Properties predicted by machine learning for real and hypothetical materials (not calculations).

Task: estimate the ML-DFT-r2SCAN result for Ba3Au on amorphous ZrO2 with 4.5 O/nm² between them (remark: a learned potential made the glass).
Answer: unrelaxed interfacial separation energy per unit area 2.98 J/m2